Surrogate-model predictions

Compound & Symmetry & Case & Functional & Remark & Thermodynamic -4/-5 level above the valence band [eV] \\
\hline
HfO2 & Pca21 & nearest-neighbor pair of a Cr_i interstitial and a B atom occupying a Hf site & ML-predicted HSE06 & shallow levels aren't counted & 5.91 \\